A fitted model's guesses for possibly hypothetical materials:

Compound  Theory  Remark  Electron barrier height [eV]
Pb(111)/monolayer Bi2Se3 contact  ML-r2SCAN+rVV10 with HSE06 band edges  this method failed a lab check  -0.8
Ir(111)/monolayer ZrSe2 contact  ML-r2SCAN+rVV10 with HSE06 band edges  this method failed a lab check  0.5
TaN(110)/monolayer ZrSe3 contact  ML-r2SCAN+rVV10 with HSE06 band edges  this method failed a lab check  0.1
In(101)/monolayer BiOI contact  ML-r2SCAN+rVV10 with HSE06 band edges  this method failed a lab check  -0.4
PdBi2/monolayer WSSe (S side down) contact  ML-r2SCAN+rVV10 with HSE06 band edges  this method failed a lab check  0.3
CuZn(110)/monolayer MoS2 contact  ML-r2SCAN+rVV10 with HSE06 band edges  this method failed a lab check  0.5
monolayer HfS2 on Ni(100)  ML-r2SCAN+rVV10 with HSE06 band edges  this method failed a lab check  0.4
monolayer GaTe on CoSi2(111)  ML-r2SCAN+rVV10 with HSE06 band edges  this method failed a lab check  1.3
monolayer WSe2 on Ru(10-11)  ML-r2SCAN+rVV10 with HSE06 band edges  this method failed a lab check  0.9
Ru(10-11)/monolayer WSSe (S side down) contact  ML-r2SCAN+rVV10 with HSE06 band edges  this method failed a lab check  0.7
NbC(100)/monolayer WSi2N4 contact  ML-r2SCAN+rVV10 with HSE06 band edges  this method failed a lab check  0.5
Ti2CCl2/monolayer WSSe (S side down) contact  ML-r2SCAN+rVV10 with HSE06 band edges  this method failed a lab check  0.7